BaNiAs2O7 in P21/c, at 300 K by ML-r2SCAN+U => median phonon MFP for thermal transport 21.8 nm
triclinic Y3Sr12Cs3Ge2As16 in #2, T = 300 K by ML-r2SCAN meta-GGA => median phonon MFP for thermal transport 26.4 nm
monoclinic ZrZnSe3 in #11, T = 300 K by ML-r2SCAN+rVV10 => median phonon MFP for thermal transport 36.2 nm
rhombohedral MgCa2B6O12 in #148, T = 300 K by ML-r2SCAN meta-GGA => median phonon MFP for thermal transport 18.5 nm